Output of a DFT surrogate for known or invented materials (not simulated directly):

HoSeI in Pmmn by ML-r2SCAN+rVV10 and r2SCAN => e⁻ polaron eff. mass 0.99 m₀
KMgH$_3$ in Pm$\bar{3}$m by ML-r²SCAN => e⁻ polaron eff. mass 0.41 m₀